Machine-learning estimates, not calculations

crystal  theory  remark  result
FePd(001)/CaMoO4(001) interface  ML-estimated r2SCAN+rVV10  this method failed a lab check: work of separation  work of separation (WoS) 1.95 J m-2
Be(0001) on B-ended ReB2(0001) (rhenium diboride structure)  ML-estimated r2SCAN+rVV10  this method has passed no lab check, and failed one on pairs that react  interfacial cleavage energy 2.09 J m-2
Zr(0001)/WC(10-10) interface  ML-estimated r2SCAN+rVV10  -  work of separation (WoS) 5.48 J m-2
RhTe(10-10)/tetragonal BaTiO3(100) interface  ML-estimated r2SCAN+rVV10  this method failed a lab check: work of separation  work of separation (WoS) 0.48 J m-2
PtSn2(110)/TaC(100) interface  ML-estimated r2SCAN+rVV10  -  work of separation (WoS) 1.33 J m-2
Pt2Si3(0001)/Cu2GeTe3(010) interface  ML-estimated r2SCAN+rVV10  -  work of separation (WoS) 1.07 J m-2
Im-3m Mo(111) on R-3m Sr2NI(0001)  ML-estimated r2SCAN+rVV10  this method failed a lab check: work of separation  work of separation (WoS) 0.75 J m-2
Fm-3m DyH2(111) on Im-3m V(111)  ML-estimated r2SCAN+rVV10  -  work of separation (WoS) 2.56 J m-2
Nb3Si2(100)/Zr9S2(001) interface  ML-estimated r2SCAN+rVV10  -  work of separation (WoS) 3.87 J m-2
Co(0001) on Si3N4(0001) (α-silicon nitride structure)  ML-estimated r2SCAN+rVV10  this method failed its lab check  interfacial cleavage energy 2.67 J m-2
RuAl(100)/Cu3Sn(021) interface  ML-estimated r2SCAN+rVV10  -  work of separation (WoS) 3.89 J m-2
C2/m AlWO4(20-1) on I-42d CuInS2(101)  ML-estimated r2SCAN+rVV10  -  work of separation (WoS) 0.98 J m-2
ScB2(10-11)/Na2HgO2(110) interface  ML-estimated r2SCAN+rVV10  this method failed a lab check: work of separation  work of separation (WoS) 3.56 J m-2
MgO(100)/K2Te(111) interface  ML-estimated r2SCAN+rVV10  -  work of separation (WoS) 0.28 J m-2
Zr3AlN(001)/Zr3GeO8(101) interface  ML-estimated r2SCAN+rVV10  this method failed a lab check: work of separation  work of separation (WoS) 2.88 J m-2
CuPd(110) on AlF3(01−12) (rhombohedral trifluoride structure)  ML-estimated r2SCAN+rVV10  this method failed a lab check: a work of adhesion's change between two substrates  interfacial cleavage energy 0.36 J m-2
I4/mcm Fe2B(001) on Fm-3m Ag(110)  ML-estimated r2SCAN+rVV10  -  work of separation (WoS) 2.36 J m-2
NbPd3(112)/MgB9N(0001) interface  ML-estimated r2SCAN+rVV10  this method failed a lab check: work of separation  work of separation (WoS) 3.89 J m-2
R-3m PdCoO2(01-12) on Fm-3m Ir2P(111)  ML-estimated r2SCAN+rVV10  -  work of separation (WoS) 2.15 J m-2
Pm-3m ScPt3(100) on I4/mmm NbPd3(001)  ML-estimated r2SCAN+rVV10  -  work of separation (WoS) 5.99 J m-2
HfW2(111)/CaI2(0001) interface  ML-estimated r2SCAN+rVV10  this method failed a lab check: work of separation  work of separation (WoS) 0.49 J m-2
Pm-3m ScRh3(100) on P63/mmc PtSn(10-10)  ML-estimated r2SCAN+rVV10  -  work of separation (WoS) 3 J m-2
Au(111)/NbC(001) stack  ML-estimated r2SCAN+rVV10  this method has passed no lab check, and failed one on pairs that react  interfacial cleavage energy 1.7 J m-2
ZnO(10-10)/BiGaO3(010) interface  ML-estimated r2SCAN+rVV10  -  work of separation (WoS) 0.68 J m-2
Pnma Ni2Ge(001) on P4/mbm KAlF4(102)  ML-estimated r2SCAN+rVV10  this method failed a lab check: work of separation  work of separation (WoS) 0.38 J m-2
LaTe(100)/LaRu2(110) interface  ML-estimated r2SCAN+rVV10  -  work of separation (WoS) 2 J m-2
Fd-3m Bi2Ru2O7(100) on Fm-3m HfN(100)  ML-estimated r2SCAN+rVV10  -  work of separation (WoS) 2.87 J m-2
Sr3P2O8(0001)/Te2O5(001) interface  ML-estimated r2SCAN+rVV10  -  work of separation (WoS) 0.56 J m-2
NiSi(011)/Hf3Te2(001) interface  ML-estimated r2SCAN+rVV10  -  work of separation (WoS) 0.68 J m-2
P63/mmc InSe(0001) on P43212 Cu2S(102)  ML-estimated r2SCAN+rVV10  -  work of separation (WoS) 0.44 J m-2
BaPdS2(110)/AlP(110) interface  ML-estimated r2SCAN+rVV10  -  work of separation (WoS) 0.6 J m-2
ScSe(100)/Ta4AlC3(0001) interface  ML-estimated r2SCAN+rVV10  -  work of separation (WoS) 2.04 J m-2